Machine-learning estimates, not calculations

| Crystal | Theory | Remark | Interfacial work of separation [J/m²] |
|---|---|---|---|
| Al(110)/Sr3GeO(010) | ML-r2SCAN+rVV10 | this method failed a lab check: work of separation | 1.37 |
| Fm-3m HoS(100) on Pmmm KAuO2(010) | ML-r2SCAN+rVV10 | this method failed a lab check: work of separation | 0.42 |
| tetragonal YSi2(101)/PtS(110) | ML-r2SCAN+rVV10 | this method failed a lab check: work of separation | 2.57 |
| P-6m2 MoP(10-10) on P-3m1 CaCd2Sb2(01-11) | ML-r2SCAN+rVV10 | this method failed a lab check: work of separation | 1.02 |
| PtTe2(0001)/Zr3Al3C5(0001) | ML-r2SCAN+rVV10 | - | 1.44 |
| Zr3O(11-23)/LiZn(100) | ML-r2SCAN+rVV10 | - | 2.43 |
| Fm-3m ZrB12(100) on Pmmn Cu3Ge(001) | ML-r2SCAN+rVV10 | - | 2.57 |
| NbGa3(101)/TmMg(100) | ML-r2SCAN+rVV10 | - | 3.09 |
| P42/mnm TaO2(101) on Fm-3m MgO(100) | ML-r2SCAN+rVV10 | this method failed a lab check: work of separation | 1.13 |
| cubic PbTiO3(100)/hexagonal MoS2(0001) | ML-r2SCAN+rVV10 | - | 0.78 |
| GaF3(01-12)/AlInN2(010) [wurtzite (10-10)] | ML-r2SCAN+rVV10 | - | 1.18 |
| Co2B(211)/monoclinic MoO2(10-1) | ML-r2SCAN+rVV10 | - | 1.8 |
| WB2(0001)/Ba2CaWO6(101) | ML-r2SCAN+rVV10 | this method failed a lab check: work of separation | 0.89 |
| Ag(111)–N-ended Ta2N(0001) interface | ML-r2SCAN+rVV10 | this method has passed no lab check, and failed one on pairs that react | 1.34 |
| RbCaF3(100)/SrSe(100) | ML-r2SCAN+rVV10 | - | 0.79 |
| NiTe2(0001)/body-centered cubic W(110) | ML-r2SCAN+rVV10 | - | 2.35 |
| Nb(110)/CeO2(111) | ML-r2SCAN+rVV10 | this method failed a lab check: work of separation | 2.83 |
| K2Pt(110)/CuInTe2(110) | ML-r2SCAN+rVV10 | - | 0.92 |
| P-3m1 Zr5Te6(10-11) on Pm-3m CoAl(110) | ML-r2SCAN+rVV10 | - | 1.28 |
| Cmcm SrSn(010) on I4/mcm TlInTe2(110) | ML-r2SCAN+rVV10 | this method failed a lab check: work of separation | 0.92 |
| Pt(100)/FeB(110) | ML-r2SCAN+rVV10 | - | 4.55 |
| CuMnAs(001)/ZrSi2(001) | ML-r2SCAN+rVV10 | - | 2.97 |
| HgCdTe2(100) [zincblende (110)]/ZnSe(110) | ML-r2SCAN+rVV10 | - | 0.23 |
| Pd(111)–Mo-ended Mo3Si(110) interface | ML-r2SCAN+rVV10 | this method has passed no lab check, and failed one on pairs that react | 4.61 |
| Sc5Si3(0001)/BaO2H2(001) | ML-r2SCAN+rVV10 | this method failed a lab check: work of separation | 1.7 |
| MoSi2(001)/GaP(110) | ML-r2SCAN+rVV10 | this method failed a lab check: work of separation | 1.65 |
| tetragonal YSi2(001)/Ga(111) | ML-r2SCAN+rVV10 | - | 1.62 |
| NbSe2(0001)/SrMg2Sb2(10-11) | ML-r2SCAN+rVV10 | this method failed a lab check: work of separation | 0.62 |
| Pm-3m TbHg(111) on Fm-3m NaI(100) | ML-r2SCAN+rVV10 | this method failed a lab check: work of separation | 0.52 |
| Pm-3m MgAg(100) on P42/mnm TiO2(100) | ML-r2SCAN+rVV10 | this method failed a lab check: work of separation | 1.64 |
| Cmcm ScSi(001) on P4/nmm ThOS(001) | ML-r2SCAN+rVV10 | this method failed a lab check: work of separation | 0.84 |
| K(100)/W2B(101) | ML-r2SCAN+rVV10 | - | 1.1 |